ML estimates (not calculations):

1. In₂Ag₂Br₃Cl₃ (space group Fmm2, No. 42): ML-r2SCAN+rVV10 predicted energy gap 1.65 eV
2. LuNbO4 (space group C2/c), Nb vacancy: ML-HSE06 (remark: further charges may be stable) (+/0) donor level above the valence band 1.49 eV
3. Hf3As (space group C2/c), neutral As vacancy, As-rich: ML-r2SCAN+rVV10 E_form 4.45 eV
4. melt-quenched amorphous S₀.₅Nb₀.₂₅Ge₀.₂Sb₀.₀₅: ML-r2SCAN+rVV10 (remark: a learned potential made the glass) ΔE_form -0.52 eV/atom
5. Hg₃S₂ (space group I4/mmm, No. 139): ML-r²SCAN incompressibility 36.5 GPa
6. melt-quenched amorphous indium zirconium lanthanum oxynitride (In₀.₇₈Zr₀.₁₆La₀.₀₆O₀.₇₅₇N₀.₅₄₈): ML-r2SCAN+rVV10 (remark: a learned potential made the glass) Young's modulus 106 GPa
7. amorphous Y0.8Si0.2O1.6 on GaN: ML-r2SCAN with hybrid band edges (remark: a learned potential made the glass; this method failed a lab check) CBO (barrier for electrons) 1.99 eV
8. Be(0001) deposited on Y₂SiO₅(001): ML-r2SCAN+rVV10 with HSE06 band edges barrier height Φ_Bn 3.28 eV
9. amorphous Si89B4Ge4W3 oxide: ML-r2SCAN+rVV10 (remark: a learned potential made the glass) Young's modulus 62 GPa
10. Tm₂Sc₃₆In₉Bi₃Pt₆ (space group P4₂/m, No. 84): ML-r²SCAN unscreened plasma frequency 1.36 eV
11. melt-quenched amorphous lanthanum aluminum strontium yttrium oxynitride (La₀.₄₅Al₀.₄₂Sr₀.₀₇Y₀.₀₆O₁.₁₅₈N₀.₂₀₄): ML-r²SCAN (remark: a learned potential made the glass) energy of formation per atom -3.02 eV/atom
12. Pd2SnSb (space group Pmn21): ML-r²SCAN incompressibility 112 GPa
13. Rh₂NiSi₆ (space group P3̄m1, No. 164): ML-r²SCAN predicted energy gap 0.00 eV
14. Ga(010) deposited on MgF₂(101): ML-r2SCAN+rVV10 with HSE06 band edges barrier height Φ_Bn 3.36 eV
15. SrHfV(AsH₄)₂ (space group P1̄, No. 2): ML-r2SCAN+U modulus of elasticity in shear 23.0 GPa
16. amorphous Zr57Si25Hf13La5 oxide: ML-r2SCAN+rVV10 (remark: a learned potential made the glass) density 5.27 g/cc